Machine-learning estimates, not calculations

{"compound": "Pnma Fe3C(010) on P-31m PbSb2O6(11-20)", "method": "estimated r2SCAN+rVV10", "remark": "this method failed a lab check: work of separation", "ideal work of separation [J m⁻²]": 3.12}
{"compound": "Im-3m K(110) on P4/mmm CuAu(110)", "method": "estimated r2SCAN+rVV10", "ideal work of separation [J m⁻²]": 1.24}
{"compound": "cubic La2Hf2O7(110) deposited on TiO2(101) (I4_1/amd)", "method": "estimated r2SCAN+rVV10", "ideal work of separation [J m⁻²]": 1.27}
{"compound": "orthorhombic Na2PtO2(011) deposited on rhombohedral CdCN2(01-12)", "method": "estimated r2SCAN+rVV10", "ideal work of separation [J m⁻²]": 0.68}
{"compound": "CsCl-type PrCd(100) deposited on cubic KMgF3(100)", "method": "estimated r2SCAN+rVV10", "remark": "this method failed a lab check: work of separation", "ideal work of separation [J m⁻²]": 1.13}
{"compound": "P-62m Pd2Si(0001) on P4/mbm Mo3B2(110)", "method": "estimated r2SCAN+rVV10", "ideal work of separation [J m⁻²]": 4}
{"compound": "I-42m NiSi3P4(100) on Fm-3m RbI(100)", "method": "estimated r2SCAN+rVV10", "ideal work of separation [J m⁻²]": 0.26}
{"compound": "P4/mbm YB4(110) on Cmcm BaPd(010)", "method": "estimated r2SCAN+rVV10", "ideal work of separation [J m⁻²]": 1.91}
{"compound": "Pm-3m NdHg(100) on P42/nmc ZrO2(100)", "method": "estimated r2SCAN+rVV10", "remark": "this method failed a lab check: work of separation", "ideal work of separation [J m⁻²]": 1.67}
{"compound": "B2 TiRe(111) deposited on orthorhombic LaOS(110)", "method": "estimated r2SCAN+rVV10", "remark": "this method failed a lab check: work of separation", "ideal work of separation [J m⁻²]": 2.8}
{"compound": "Pm-3m Ti3AlN(100) on P41212 SiO2(100)", "method": "estimated r2SCAN+rVV10", "remark": "this method failed a lab check: work of separation", "ideal work of separation [J m⁻²]": 2.5}
{"compound": "P4/mmm FeNi(001) on C2/m Ti8Se3(001)", "method": "estimated r2SCAN+rVV10", "ideal work of separation [J m⁻²]": 3.45}
{"compound": "hexagonal Ta2AlC(0001) deposited on cubic LuPd(100)", "method": "estimated r2SCAN+rVV10", "ideal work of separation [J m⁻²]": 3.84}
{"compound": "cubic Ca3SnO(110) deposited on rhombohedral BaTiO3(11-20)", "method": "estimated r2SCAN+rVV10", "ideal work of separation [J m⁻²]": 1.03}
{"compound": "C15 ZrW2(111) deposited on hexagonal Ta3AlC2(0001)", "method": "estimated r2SCAN+rVV10", "ideal work of separation [J m⁻²]": 6.63}
{"compound": "bcc Na(110) deposited on cubic BaF2(111)", "method": "estimated r2SCAN+rVV10", "remark": "this method failed a lab check: work of separation", "ideal work of separation [J m⁻²]": 0.27}